Approximate values from a learned model for real and hypothetical materials (not simulated directly).

1. Hf$_4$C$_2$NiSe (P-6m2): ML-r²SCAN elastic stiffness constant C$_{44}$ 88.9 GPa
2. Sr$_2$Pt$_3$O$_8$ (C2/m): ML-r2SCAN+U zone-center wavenumber ν$_{LO}$ of the highest longitudinal mode 655 cm⁻¹